Machine-learning estimates, not calculations

{"formula": "Nb₂AlC(0001) deposited on Al₄CO₄(110)", "xc": "ML-r²SCAN+rVV10", "remark": "this method failed a lab check: work of separation", "work of separation [J/m2]": 1.84}
{"formula": "Na(100) deposited on BiOF(001)", "xc": "ML-r²SCAN+rVV10", "remark": "this method failed a lab check: work of separation", "work of separation [J/m2]": 0.58}
{"formula": "Cu(111) deposited on Ta₄AlC₃(0001)", "xc": "ML-r²SCAN+rVV10", "work of separation [J/m2]": 4.21}
{"formula": "HoRh(111) deposited on rhombohedral Al₂O₃(0001)", "xc": "ML-r²SCAN+rVV10", "remark": "this method failed a lab check: work of separation", "work of separation [J/m2]": 3.09}
{"formula": "Hf(101̄0) deposited on Nb₅Te₄(110)", "xc": "ML-r²SCAN+rVV10", "work of separation [J/m2]": 2.06}
{"formula": "Zr₂Se(110) deposited on ZrGe(001)", "xc": "ML-r²SCAN+rVV10", "work of separation [J/m2]": 2.46}
{"formula": "P63/mmc Hf(10-11) on R-3m KLaO2(0001)", "xc": "ML-r²SCAN+rVV10", "remark": "this method failed a lab check: work of separation", "work of separation [J/m2]": 0.35}
{"formula": "Nb(110) on B-ended W2B(001) (CuAl2 structure)", "xc": "ML-r²SCAN+rVV10", "remark": "this method has passed no lab check, and failed one on pairs that react", "work of separation [J/m2]": 5.16}